README: all listed values are machine-learned estimates of what the stated method would give and should not be cited as calculations or measurements. Some random noise has been added.

In ML-predicted DFT-HSE06, the stepwise interstitial binding energy associated with Ge containing the Co interstitial attached to the vacancy-dopant cluster Te2V (remark: all defects neutral) is 2.56 eV.
[ML-predicted DFT-HSE06] The association energy for neutral pair from neutral constituents (positive if bound) for the Cd_Ge–Zr_i pair in zinc-blende SiGe (an ordered alloy) is 2.5 eV.
Density functional theory with ML-predicted DFT-r2SCAN puts the best-site segregation energy (interface minus semiconductor interior) for the S interstitial at the boundary between silicon(110) and a film of hafnium nitride (remark: an idealized interface) at -3.16 eV.
Using ML-predicted DFT-HSE06, we find that the binding energy for neutral defects (isolated defects minus complex) for the Ba–Zn complex (Ba_Si–Zn_Si) in zinc-blende Si0.5Ge0.5 (chemically ordered alloy) is about 0.8 eV.
The value we adopt for the ML-predicted DFT-HSE06 binding energy Eb (positive = bound) for neutral defects of Si on W's site next to interstitial Pt in 2H-WSe2 (P63/mmc) is about 2.2 eV.
For the binding energy (positive if they attract) (between neutral defects) of the complex formed by zinc substituting for gallium and the ruthenium interstitial in 3C-gallium monophosphide, ML-predicted DFT-HSE06 yields 2.3 eV.
The ML-predicted DFT-HSE06 data give the binding energy of the complex (neutral pair from neutral constituents, energy cost of separating the pair) for an indium-for-germanium substitution complexed with a bismuth-for-oxygen substitution in rutile GeO$_{2}$ (P4$_{2}$/mnm) as 2.2 eV.
Method: ML-predicted DFT-r2SCAN; property: best-site segregation energy; structure: a single Te atom replacing Si at the junction of V3B2 (relaxed from COD 1510850) and silicon(100) (remark: an idealized interface); value: -1.58 eV.
In ML-predicted DFT-r2SCAN, the interfacial work of separation associated with zirconium silicate (100) covered first with 1/4 ML of N and then with rhodium(111) (remark: not checked against measurements) is about 0.6 J m⁻².
When interstitial Mn next to interstitial S in zinc-blende GaAs (F-43m) is treated with ML-predicted DFT-HSE06, the pairing energy (isolated defects minus complex) for neutral defects is 1.4 eV.
For an overlayer of ruthenium aluminide (110) on bixbyite-type indium oxide (110) with an amount of F equivalent to 0.58 ML at the buried interface (remark: this method failed a lab check: a work of adhesion's change between two substrates), the separation energy per unit area (after relaxation, impurity kept on the side that minimizes the energy) at the ML-predicted r2SCAN+rVV10 level of theory is 1.5 J m⁻².
System: CuZn(110) in contact with palladium silicide (10-11) across an interface containing a sheet density of 8.2e14 O atoms per cm² (remark: not checked against measurements); functional: ML-predicted DFT-r2SCAN; relaxed work of adhesion: 1.4 J m⁻².
Using ML-predicted DFT-HSE06, we find that the binding energy (positive if they attract) (between neutral defects) for the Cd(Ge)-P(Si) associate in zinc-blende Si0.5Ge0.5 (an ordered alloy) is 1.77 eV.
Q: What is the ML-predicted DFT-HSE06 total neutral-cluster binding energy for the BiSi2V complex in diamond-cubic Ge (Fd-3m)? A: 1.96 eV.
The work of separation (relaxed, with the impurity staying on whichever surface gives the lower energy) obtained with ML-predicted r2SCAN+rVV10 for lead(001) bonded to yttrium fluoride (001) with Mg at 11.5 atoms per nm² in between (remark: this method failed a lab check: a work of adhesion's change between two substrates) is 1.04 J m⁻².
The table lists the ML-predicted DFT-r2SCAN segregation energy for the Bi_Si substitutional defect at an interface site in the iridium monosilicide/silicon(110) stack (remark: an idealized interface) as about -0.6 eV.
Note on H on N's site next to Sb on Si's site in beta-Si3N4 (P63/m): binding energy (positive if they attract) (between neutral defects) with ML-predicted DFT-HSE06 is about 5.3 eV.
Q: What is the ML-predicted DFT-r2SCAN solute segregation energy (energy with the dopant at its preferred interface site less that with it in the semiconductor) for an interstitial Cl atom at the boundary between germanium(100) and a film of a-Sc0.9Si0.1O1.55 (remark: an idealized interface; a learned potential made the glass)? A: -2.76 eV.
